Within ML-DFT-r2SCAN, Sr₃Si on a HfSiO₄ substrate (remark: a learned potential made the glass) is found to have a unrelaxed work of separation of 2.57 J/m².